Values estimated by a neural network (not simulated directly)

Compound  Method  Work of separation without relaxation [J/m²]
Ag (100)/WSi<sub>2</sub>N<sub>4</sub> monolayer junction  ML-r2SCAN+rVV10  0.43
TiS<sub>2</sub>/HfSe<sub>2</sub> monolayer junction  ML-r2SCAN+rVV10  0.24
monolayer PtSe2 on Ti(10-10)  ML-r2SCAN+rVV10  5.46
monolayer GaS on As(0001)  ML-r2SCAN+rVV10  0.22